Surrogate-model predictions

According to estimated HSE06, the O_i defect as a nearest neighbour of the K_i defect in alpha-quartz SiO2 (space group P3221) has a binding energy of the complex formed via K_i(+1) + O_i(+1) → K_i–O_i(+2) of -0.76 eV.

According to ML-predicted HSE06, substitutional oxygen on the zirconium sublattice beside iron replacing a zirconium atom in monoclinic ZrO2 has a binding energy (positive if they attract) (Fe_Zr(-2) + O_Zr(-4) → Fe_Zr–O_Zr(-6)) of -0.66 eV.

At the ML-HSE06 level, the Si_Hf-Li_i pair in monoclinic HfO2 shows a binding energy (positive if they attract) (Si_Hf(0) + Li_i(+1) → Si_Hf–Li_i(+1)) of 0.9 eV.

At the ML-HSE06 level, the first-neighbour pair formed by a single Ca atom replacing Ga and Sc at a site normally held by Ga in α-GaN shows a binding energy with pair and constituents neutral of 0.03 eV.